Estimated by a model fitted to DFT

[surrogate r2SCAN+rVV10] P4/nmm Ta2Se(001) on I23 Bi12SiO20(100) (remark: this method failed a lab check: work of separation): work of separation = 0.42 J/m²
[surrogate r2SCAN+rVV10] Fe3Al2Si4 (001)/La2BiO2 (103) stack: work of separation = 1.65 J/m²
[surrogate r2SCAN+rVV10] Ti5Si3 (10-10)/PdGa (100) stack: work of separation = 3.38 J/m²
[surrogate r2SCAN+rVV10] R-3m Sb(0001) on Fm-3m MgSe(100) (remark: this method failed a lab check: work of separation): work of separation = 0.37 J/m²
[surrogate r2SCAN+rVV10] P6/mmm LaGa2(10-11) on P-3m1 Ag2BaS2(0001) (remark: this method failed a lab check: work of separation): work of separation = 1.36 J/m²
[surrogate r2SCAN+rVV10] Au (001) on anti-anatase-structured Mo2N (101) (remark: this method has passed no lab check, and failed one on pairs that react): work of separation = 2.51 J/m²
[surrogate r2SCAN+rVV10] MgI2 (01-11)/MgCN2 (01-12) stack: work of separation = 0.33 J/m²
[surrogate r2SCAN+rVV10] In (101) on zircon-structured YVO4 (110) (remark: this method failed a lab check: a work of adhesion's change between two substrates): work of separation = 0.45 J/m²
[surrogate r2SCAN+rVV10] LiF (100)/Si2N2O (110) stack: work of separation = 1.04 J/m²
[surrogate r2SCAN+rVV10] SrHg (100)/PtGe (001) stack: work of separation = 2.06 J/m²
[surrogate r2SCAN+rVV10] BaMoO3 (100)/Bi2MoO6 (110) stack (remark: this method failed a lab check: work of separation): work of separation = 1.51 J/m²
[surrogate r2SCAN+rVV10] P63/mmc Ti2InN(0001) on R-3 ZnTiO3(0001) (remark: this method failed a lab check: work of separation): work of separation = 3.09 J/m²
[surrogate r2SCAN+rVV10] NiS (10-11)/Ni (100) stack: work of separation = 3.05 J/m²
[surrogate r2SCAN+rVV10] LuRh2 (110)/Nb (110) stack: work of separation = 4.58 J/m²
[surrogate r2SCAN+rVV10] Ru5Si3 (100)/ScGe (010) stack: work of separation = 3.59 J/m²
[surrogate r2SCAN+rVV10] P3121 GaAsO4(01-12) on Pm-3m CsCl(110): work of separation = 0.33 J/m²
[surrogate r2SCAN+rVV10] In (001)/BP (100) stack (remark: this method failed a lab check: work of separation): work of separation = 1.99 J/m²
[surrogate r2SCAN+rVV10] Rh(001) on LaOBr(001) (matlockite structure) (remark: this method failed a lab check: a work of adhesion's change between two substrates): work of separation = 0.79 J/m²
[surrogate r2SCAN+rVV10] Rb2Te (111)/Hf2N2S (0001) stack: work of separation = 0.44 J/m²
[surrogate r2SCAN+rVV10] Pbcn Rh2O3(100) on P-43m Cu3TaS4(110): work of separation = 1.11 J/m²
[surrogate r2SCAN+rVV10] PrN (100)/Bi2TeO6 (010) stack: work of separation = 2.25 J/m²
[surrogate r2SCAN+rVV10] Ta4N5 (001)/MgAg (110) stack: work of separation = 1.65 J/m²
[surrogate r2SCAN+rVV10] I4/mcm Ta2B(001) on Pm-3m HfRu(111): work of separation = 4.91 J/m²
[surrogate r2SCAN+rVV10] Sr (111) on fluorite-structured CoSi2 (111) (remark: this method has passed no lab check, and failed one on pairs that react): work of separation = 2.21 J/m²
[surrogate r2SCAN+rVV10] Na (100)/RuB2 (001) stack: work of separation = 1.65 J/m²
[surrogate r2SCAN+rVV10] Ta2C (01-11)/KLaO2 (0001) stack (remark: this method failed a lab check: work of separation): work of separation = 0.44 J/m²
[surrogate r2SCAN+rVV10] PbI2 (0001) [4H polytype]/Na3Sb (0001) stack: work of separation = 0.26 J/m²
[surrogate r2SCAN+rVV10] Th (100)/Al (100) stack: work of separation = 2.38 J/m²
[surrogate r2SCAN+rVV10] In (110)/RhTe (10-11) stack: work of separation = 2 J/m²
[surrogate r2SCAN+rVV10] MnPd (001)/TmTl (100) stack: work of separation = 2.72 J/m²
[surrogate r2SCAN+rVV10] Cu3Ge (100)/CoGe2 (110) stack: work of separation = 2.31 J/m²
[surrogate r2SCAN+rVV10] Fm-3m RbCl(110) on Fd-3m Si(110): work of separation = 0.34 J/m²